Predictions of a model fitted to DFT for real and hypothetical materials (not simulated directly)

1. tetragonal Na5Te3 (space group I4/m, tetragonal): ML-r2SCAN+rVV10 hole effective mass along the c axis 0.84 m₀